Learned estimates of DFT results for real and hypothetical materials (not calculations):

CsPbF3 (110) (Pm-3m) covered by CuScO2 (10-10) (P6_3/mmc) by ML-r2SCAN+rVV10 with HSE06 band edges => valence offset (film less substrate) 0.31 eV